Neural-network predictions for real and hypothetical materials (not calculations).

Crystal & Symmetry & Case & Functional & Remark & Result \\
\hline
scheelite-type potassium metaperiodate & - & O-site F & ML-HSE06 & further charges may be stable & transition level above valence band (0/-1) 2.57 eV \\
MgTi$_3$CN & P$\bar{3}$m1, no. 164 & - & ML-r2SCAN & - & bulk modulus 135 GPa \\
intermetallic Sr$_4$Cu$_3$Zn(001) slab & Pmm2, no. 25 & - & ML-r2SCAN & - & work function 2.44 eV \\
α-Ta(110) on a cubic AlP(110) substrate & - & - & ML-r2SCAN+rVV10 with HSE06 band edges & this method failed a lab check & electron barrier 0.46 eV \\
barium thulium manganese oxide (BaTm$_2$MnO$_5$) & Pnma, no. 62 & (001) facet & ML-r2SCAN+U & - & surface energy 1.25 J/m2 \\
SnTeS in bilayer form & - & - & ML-r2SCAN+rVV10 & this method failed a lab check & work of separation 0.267 J/m² \\
CeYS3 & Pnma & - & ML-HSE06 & - & electronic permittivity 6.26 \\
W$_4$Mg$_3$Se$_4$O$_4$Cl$_6$ & P1, no. 1 & - & ML-r2SCAN+rVV10 & - & formation energy -1.69 eV/atom \\
W$_5$V$_5$Ra$_2$Se$_{18}$S & P$\bar{6}$2c, no. 190 & - & ML-r2SCAN & - & shear modulus 30.5 GPa \\
iron aluminum vanadium oxide (Fe$_2$AlVO$_6$) & R3, no. 146 & (0001) facet, from the bulk band edges & ML-r2SCAN+U & - & ionization energy 4.63 eV \\
lanthanum magnesium oxide (LaMg$_4$O$_{12}$) & Im$\bar{3}$m, no. 229 & - & ML-r2SCAN & - & predicted band gap 0.00 eV \\
tantalum platinum gallium carbide (Ta$_3$PtGa$_2$C) & Fd$\bar{3}$m, no. 227 & - & ML-r2SCAN, quasi-harmonic to first order & - & mean linear thermal expansion at 300 K by r2SCAN 7.2 10⁻⁶/K \\
crystalline Rh$_3$Ni on a ZrO$_2$ substrate & - & - & ML-r2SCAN & a learned potential made the glass & unrelaxed work of separation 1.45 J/m² \\
Rh(111) on Sr-ended SrHfO3(101) (orthorhombic perovskite structure) & - & - & ML-r2SCAN+rVV10 with HSE06 band edges & - & electron barrier 2.91 eV \\
tetragonal MoSi$_2$(001) on a monoclinic BiS$_2$(10$\bar{1}$) substrate & - & - & ML-r2SCAN+rVV10 with HSE06 band edges & this method failed a lab check & electron barrier 0.59 eV \\
amorphous Ti$_{17.7}$Ge$_{12.3}$Hf$_{3.3}$O$_{66.7}$ & - & - & ML-r2SCAN & a learned potential made the glass & static dielectric constant 15.9 \\